Surrogate-model predictions

At the surrogate r2SCAN+rVV10 level, a film of Cr(111) (Im-3m) on TaO<sub>2</sub>(110) (P4<sub>2</sub>/mnm) shows a work of separation of 2.64 J/m².
At the surrogate r2SCAN+rVV10 level, CuZn(110) in contact with B-ended Mo<sub>2</sub>B(001) (CuAl2 type) (remark: this method has passed no lab check, and failed one on pairs that react) shows a work of separation of 3.16 J/m².
At the surrogate r2SCAN+rVV10 level, a film of AgGaSe<sub>2</sub>(101) (I-42d) on BaTiO<sub>3</sub>(100) (Amm2) shows a work of separation of 0.45 J/m².
At the surrogate r2SCAN+rVV10 level, Pnma ZrGe(110) on Cmcm CrB(111) shows a work of separation of 2.71 J/m².
At the surrogate r2SCAN+rVV10 level, Pm-3n Nb3Sn(110) on Cmcm TiSi2(010) shows a work of separation of 4.77 J/m².
According to surrogate r2SCAN+rVV10, CoAl(110) on Mo-ended MoB2(0001) (rhombohedral MoB2 structure) (remark: this method has passed no lab check, and failed one on pairs that react) has a work of separation of 4.57 J/m².
According to surrogate r2SCAN+rVV10, a film of Mo<sub>3</sub>Ga(110) (Pm-3n) on La<sub>2</sub>O<sub>3</sub>(0001) (P-3m1) (remark: this method failed a lab check: work of separation) has a work of separation of 1.95 J/m².
According to surrogate r2SCAN+rVV10, Fm-3m NiSi2(111) on I-42d SiO2(101) (remark: this method failed a lab check: work of separation) has a work of separation of 1.83 J/m².